BaCaMgSb2 [Cmc2_1, no. 36] was studied in ML-r2SCAN+rVV10 (remark: without LO-TO splitting), where its highest optical phonon frequency at Γ equals 269 cm-1.
Within ML-r2SCAN meta-GGA, KYRuH6 [F-43m, no. 216] (remark: without LO-TO splitting) is found to have a highest optical phonon frequency at Γ of 1873 cm-1.
Within ML-r2SCAN+D4, GeSe [Cmc2_1, no. 36] is found to have a ΔHf of -0.20 eV per atom.
A (11-23) slab of La8Ir3PTe4 [R-3m, no. 166] was studied in ML-r2SCAN+rVV10, where its WF equals 3.35 eV.
monolayer HfS2 on Ni(100) was studied in ML-r2SCAN+rVV10 with HSE06 band edges (remark: this method failed a lab check), where its barrier height ΦBn equals 0.43 eV.
non-crystalline tin hafnium indium oxide (Sn0.52Hf0.43In0.05O1.975) was studied in ML-r2SCAN+rVV10 (remark: a learned potential made the glass), where its energy of formation equals -2.58 eV per atom.
A (210) slab of SrBeS2 [Pnma, no. 62] was studied in ML-r2SCAN+rVV10, where its valence band maximum below the vacuum level equals 5.41 eV.
TeTi2Se4 [P2_1/m, no. 11] was studied in ML-r2SCAN+rVV10, where its predicted band gap equals 0.00 eV.
Within ML-r2SCAN meta-GGA, Ca5Nb3O12Cl [P6_3/m, no. 176] is found to have a predicted band gap of 5.02 eV.
Within ML-HSE06 on a learned potential's paths, Sr migration by the vacancy mechanism in SrSi4O9 [P-6c2] (charge: 2, path: the easiest) is found to have a migration energy barrier of 2.16 eV.
Within ML-r2SCAN+rVV10, monolayer arsenene on Sn(100) is found to have a Wad (unrelaxed) of 0.40 J m⁻².
amorphous SiO2/HfO2 with an oxide layer of 50% Y and 50% Zr was studied in ML-r2SCAN meta-GGA (remark: a learned potential made the glass; this method failed a lab check; the HfO2 is largely crystalline), where its ΔVT equals -0.230 V.
Within ML-r2SCAN+rVV10 with HSE06 band edges, F_S in BS2 [P2_1/c, no. 14] (remark: further charges may be stable) is found to have a (+/0) level relative to the valence band maximum of 0.73 eV.
Within an ML model of a dielectric-dependent hybrid + spin-orbit coupling, the junction between β-AlIn0.5Ga0.5O3 and β-(In0.125Ga0.875)2O3 grown on β-Ga2O3(010) (remark: this method failed a lab check) is found to have a conduction band offset of β-In0.25Ga1.75O3 with respect to β-AlIn0.5Ga0.5O3 of -0.27 eV.
Within ML-r2SCAN, quasi-harmonic to first order, Y5BMo2C3 [C2/m] is found to have a mean linear thermal expansion coefficient at 300 K from r2SCAN of 6.7 ×10⁻⁶ K⁻¹.
Within ML-r2SCAN+rVV10, La4CuTe3 [Cmmm, no. 65] is found to have a ħω_p of 2.18 eV.
Sc3Cu2Sn [P4/mmm] was studied in ML-r2SCAN meta-GGA, where its ħω_p equals 3.81 eV.
Ag3Bi4Se8F5 [P3m1, no. 156] was studied in ML-r2SCAN meta-GGA, where its predicted band gap equals 0.70 eV.
Within ML-r2SCAN+rVV10 with HSE06 band edges, TbAs(100) on an As2Te3(001) substrate (remark: this method failed a lab check; 4f levels left out) is found to have a barrier height ΦBn of 0.25 eV.
Within ML-HSE06 + spin-orbit coupling, the junction between Si0.84375Ge0.125Sn0.03125 and InAlP (In content 31.25%) grown on Si0.5Ge0.5(001) (remark: this method failed a lab check) is found to have a conduction band offset of In0.3125Al0.6875P with respect to Si0.84375Ge0.125Sn0.03125 of 0.27 eV.
Within ML-r2SCAN+rVV10, CuPd(110) on VSi-terminated V3Si(001) (A15 structure) (remark: this method failed a lab check) is found to have a reversible work per unit area to separate the interface into two free surfaces of 4.12 J m⁻².
the junction between K0.5Ag0.5SbO3 and PbZr0.5Ti0.5O3 grown on K0.5Na0.5NbO3(001) was studied in an ML model of a dielectric-dependent hybrid + spin-orbit coupling (remark: this method failed a lab check), where its valence band offset of K0.5Ag0.5SbO3 with respect to PbZr0.5Ti0.5O3 equals -0.63 eV.
Within ML-r2SCAN+rVV10 with HSE06 band edges, a Sb2TeSe2(0001)/AlAs(110) stack is found to have a valence band offset of Sb2TeSe2 with respect to AlAs of 0.28 eV.
CaAl2SiS6 [P4/ncc, no. 130] was studied in ML-HSE06 hybrid DFT, where its high-frequency dielectric constant ε∞ equals 4.45.
Within ML-HSE06 hybrid DFT, Ba4Bi3F17 [P1, no. 1] is found to have a high-frequency dielectric constant ε∞ of 2.69.
Within ML-r2SCAN meta-GGA, Ba3Tm2Hf12B2N22 [Cmmm] is found to have a ΔHf of -1.74 eV per atom.
Within ML-r2SCAN with hybrid band edges, amorphous Ta0.6Ir0.4O2.3 on GaN (remark: a learned potential made the glass; this method failed a lab check) is found to have a conduction band offset of Ta0.6Ir0.4O2.3 with respect to GaN of 1.09 eV.
Within ML-r2SCAN meta-GGA, Yb2Sn(SeO4)2(TeO3)2 [C2, no. 5] is found to have a CBM effective mass of 48 mₑ.
A (100) slab of RhGe2 [Pmmn, no. 59] was studied in ML-DFT (PBEsol), where its WF equals 4.74 eV.
the Hf2Pd/Ge(111) contact was studied in ML-r2SCAN meta-GGA, where its interfacial energy equals 0.18 J m⁻².
A (101) slab of Pb2PdO6 [Pnnm, no. 58] was studied in an ML model of the study of adsorption in HSE06+D4 (starting from r2SCAN's structures), where its E_ads of NH3 (HSE06+D4) equals -1.77 eV.
A dilute Ca impurity in body-centered cubic Ta was studied in ML-r2SCAN meta-GGA, where its enthalpy of dissolution of the solute from its elemental form equals 3.01 eV.